Read every value below as a machine-learned estimate of what the stated method would give, not as a calculation or measurement. Some random noise has been added.

For the binding energy (positive if they attract) (between neutral defects) of an Au–N defect pair (Au$_{Si}$–N$_{C}$) in 3C-SiC (F$\bar{4}$3m, no. 216), ML-estimated HSE yields 2.6 eV.
Based on ML-estimated HSE, the binding energy for neutral pair from neutral constituents (energy released on pairing) for the Re-S pair (Re_{C}–S_{C}) in diamond (carbon) is estimated at 4.6 eV.
For the W-on-Mo substitution next to Ru on the Mo sublattice in ML MoS$_2$ (remark: all defects neutral), we find the ML-estimated HSE pair binding energy to be 0.25 eV.
ML-estimated HSE predicts the binding energy of the complex (neutral defects, energy released on pairing) for a pair made of an As dopant on a Ga site and a Cd dopant on a Ga site in beta-gallium(III) oxide (C2/m, No. 12) to be 4.06 eV.
At the ML-estimated HSE level, the binding energy of the complex for neutral pair from neutral constituents (positive if bound) for a nearest-neighbor Na_i–Si_O pair in m-hafnium(IV) oxide is 1.9 eV.
Evaluating the binding energy (positive if they attract) (between neutral defects) for the S_O–Cu_Sn center in α-SnO with ML-estimated HSE gives about 1.04 eV.
ML-estimated HSE puts the E_b (neutral defects, > 0 is attractive) for a pair made of sulfur at the oxygen position and bismuth at the yttrium position (SO–BiY) in cubic Y₂O₃ (No. 206) at 0.1 eV.
Property: binding energy (positive if they attract) (between neutral defects); system: aluminum in an interstitial position neighboring a tungsten-on-boron substitution in zinc-blende boron arsenide; ML-estimated HSE value: 0.3 eV.
With exchange and correlation described by ML-estimated HSE, the association energy (neutral defects, positive = bound) for Bi on As's site next to Ca on Al's site in zinc-blende AlAs (F-43m) is 0.31 eV.
Within ML-estimated HSE, the association energy (energy released on pairing, with all species neutral) for the first-neighbour pair formed by the Ru adatom and an added B atom on top of the layer in ML MoS$_2$ comes to about 3.27 eV.
